Crystal  Symmetry  Case  Method  Result
CSTi2  #194  (0001) slab  an ML model of the study of adsorption in HSE06+D4 (starting from r²SCAN's structures)  E_ads of OH (HSE06+D4) -2.32 eV
Al3Zn  Pm-3m  (111) surface  ML-RPBE  energy of nitrogen adsorption with the revised Perdew–Burke–Ernzerhof (RPBE) functional -0.94 eV